Surrogate-model predictions

surrogate r2SCAN+rVV10 run on cubic NbC (100) deposited on bct In (001) finished: interfacial work of separation = 1.4 J/m^2
surrogate r2SCAN+rVV10 run on cubic TiW (100) [bcc (100)] deposited on L12 TmIn3 (100) finished: interfacial work of separation = 3.47 J/m^2
surrogate r2SCAN+rVV10 run on Y2SiO5 (001) covered by TiAl (101) (remark: this method failed a lab check: a work of adhesion's change between two substrates) finished: interfacial work of separation = 1.23 J/m^2
surrogate r2SCAN+rVV10 run on cubic Mo3Si (111) deposited on tetragonal NbP (101) finished: interfacial work of separation = 3.99 J/m^2
surrogate r2SCAN+rVV10 run on hexagonal Y5Ge3 (0001) deposited on cubic InP (111)B (remark: this method failed a lab check: work of separation) finished: interfacial work of separation = 2.36 J/m^2
surrogate r2SCAN+rVV10 run on hexagonal VB2 (10-11) deposited on hexagonal close-packed Os (0001) finished: interfacial work of separation = 4.35 J/m^2
surrogate r2SCAN+rVV10 run on full-Heusler Co2MnSn (111) deposited on cubic TiN (100) finished: interfacial work of separation = 3.17 J/m^2
surrogate r2SCAN+rVV10 run on cubic ZnAl2O4 (100) deposited on orthorhombic CsPbBr3 (010) finished: interfacial work of separation = 1.2 J/m^2
surrogate r2SCAN+rVV10 run on B2 LiTl (110) deposited on orthorhombic BaBr2 (100) (remark: this method failed a lab check: work of separation) finished: interfacial work of separation = 0.54 J/m^2
surrogate r2SCAN+rVV10 run on orthorhombic NiSi (001) deposited on tetragonal Ir3Si (001) finished: interfacial work of separation = 4.44 J/m^2
surrogate r2SCAN+rVV10 run on hexagonal MoS2 (0001) deposited on monoclinic YNbO4 (010) finished: interfacial work of separation = 0.28 J/m^2
surrogate r2SCAN+rVV10 run on P63/mmc Nb2AlC(0001) on Pnma NaMgF3(001) (remark: this method failed a lab check: work of separation) finished: interfacial work of separation = 1.07 J/m^2